Li₃Ag₃Sb₂ in P3̄m1 was studied in ML-r2SCAN+rVV10 (remark: without LO-TO splitting), where its highest Γ-point phonon frequency equals 290 cm⁻¹.

CaMgPt₃O₈ in R3̄m was studied in ML-r2SCAN+U (remark: without LO-TO splitting), where its highest Γ-point phonon frequency equals 611 cm⁻¹.

Within ML-r2SCAN meta-GGA, AgBBr₄ in Pnma (remark: without LO-TO splitting) is found to have a highest Γ-point phonon frequency of 666 cm⁻¹.

Zn₂CuAs₃F₁₈ in P2₁/m was studied in ML-r2SCAN meta-GGA (remark: without LO-TO splitting), where its highest Γ-point phonon frequency equals 719 cm⁻¹.

Cu₂GaCrO₄ in P3̄m1 was studied in ML-r2SCAN+U (remark: without LO-TO splitting), where its highest Γ-point phonon frequency equals 755 cm⁻¹.

C₂H₆MnO₆ in Pmmn was studied in ML-r2SCAN meta-GGA (remark: without LO-TO splitting), where its highest Γ-point phonon frequency equals 3511 cm⁻¹.

Within ML-r2SCAN meta-GGA, C₁₄H₁₀BrNO₂ in P1̄ (remark: without LO-TO splitting) is found to have a highest Γ-point phonon frequency of 3096 cm⁻¹.

BeZnSi₂As₄ in Pc was studied in ML-r2SCAN meta-GGA (remark: without LO-TO splitting), where its highest Γ-point phonon frequency equals 500 cm⁻¹.

BaCr₄AsSe₁₃ in Fmmm was studied in ML-r2SCAN+rVV10 (remark: without LO-TO splitting), where its highest Γ-point phonon frequency equals 303 cm⁻¹.

Within ML-r2SCANh, Ba3CaPa2O9 in P-3m1 (remark: without LO-TO splitting) is found to have a highest Γ-point phonon frequency of 761 cm⁻¹.

Within ML-r2SCAN+rVV10, Ag2TaF8 in C2/m (remark: without LO-TO splitting) is found to have a highest Γ-point phonon frequency of 674 cm⁻¹.

Within ML-r2SCAN+U, Ni₂Pt₃O₈ in C2/m (remark: without LO-TO splitting) is found to have a highest Γ-point phonon frequency of 671 cm⁻¹.

Within ML-r2SCAN meta-GGA, ErP₃Cl₂O₁₂ in P4̄2₁c (remark: without LO-TO splitting) is found to have a highest Γ-point phonon frequency of 1336 cm⁻¹.

Within ML-r2SCAN+rVV10, Tl₃LaO₃ in P2₁/m (remark: without LO-TO splitting) is found to have a highest Γ-point phonon frequency of 449 cm⁻¹.

Within ML-r2SCAN meta-GGA, Rb2VO3F in Pnma (remark: without LO-TO splitting) is found to have a highest Γ-point phonon frequency of 971 cm⁻¹.

FeGa₂Se₄ in I4̄ was studied in ML-r2SCAN+rVV10 (remark: without LO-TO splitting), where its highest Γ-point phonon frequency equals 259 cm⁻¹.